Output of a DFT surrogate for materials that may not exist.

When Zr5ScO3 (C2/m, No. 12) is calculated with ML-r2SCAN, the predicted band gap is 0.00 eV.